Estimates for ideal, clean interfaces

At the surrogate r2SCAN+rVV10 level, BaO(100) (Fm3̄m) on top of GaO₂H(100) (Pnma) shows a work of separation of 0.83 J/m².
According to surrogate r2SCAN+rVV10, AlAsO₄(011̄2) (P3₁21) on top of Tm₂O₃(110) (Ia3̄) has a work of separation of 1.74 J/m².
According to surrogate r2SCAN+rVV10, ErSb(100) (Fm3̄m) on top of IrGe₄(101̄1) (P3₁21) has a work of separation of 1.47 J/m².
At the surrogate r2SCAN+rVV10 level, I4/mmm Y2BiO2(001) on I-42m Cu2ZnGeS4(110) (remark: this method failed a lab check: work of separation) shows a work of separation of 2.33 J/m².